crystal  symmetry  method  44 component of the elastic stiffness tensor in Voigt notation [GPa]
NiCu2In  I4/mmm  ML-r²SCAN  75.4
Mg7ZnBi7  Cmcm  ML-r²SCAN  11.1
Re3Tc3B4  Pnnm  ML-r²SCAN  212.7
NiV2(PO4)3  P-1  ML-r2SCAN+U  63.2
BaSrGa2  P4/mmm  ML-r²SCAN  24.6
Gd4B6O15  R3  ML-r²SCAN  68.7
BaPd2Ti4  Cmmm  ML-r²SCAN  27.5
Ba8YNbCu2Pt6  P-4m2  ML-r²SCAN  14.1